Machine-learning estimates, not calculations

1. α-aluminium oxide, complex formed by a K interstitial and substitutional Cl on the O site: ML-predicted HSE binding energy Eb for neutral pair from neutral constituents (positive = bound) 1.95 eV
2. beta-silicon nitride, complex formed by substitutional Zr on the Si site and substitutional Lu on the Si site: ML-predicted HSE binding energy Eb for Lu_Si′ + Zr_Si^{×} -> (Lu_Si-Zr_Si)′ (positive = bound) 0.02 eV
3. zinc-blende InP (space group F-43m), Li on In's site next to interstitial P: surrogate HSE binding energy Eb for Li_In′ + P_i^{•••} -> (Li_In-P_i)^{••} (positive = bound) 2.8 eV
4. GaN (gallium(III) nitride), complex formed by substitutional Sr on the Ga site and substitutional C on the N site: ML-predicted HSE binding energy Eb for C_N^{•} + Sr_Ga^{•} -> (C_N-Sr_Ga)^{••} (positive = bound) 2.09 eV